Sr(SON)2 in C2/c, No. 15, (111) surface, from the bulk band edges by ML-HSE06 => ionization potential 6.79 eV
BaYInS3O9 in Cmc21, No. 36, (001) surface, from the bulk band edges by ML-r²SCAN => ionization potential 5.74 eV
CdSe in R3m, No. 160, (11-20) surface, from the bulk band edges by ML-HSE06 => ionization potential 6.29 eV
Li5AlSi2O8 in C2, No. 5, (201) surface, from the bulk band edges by ML-HSE06 => ionization potential 7.58 eV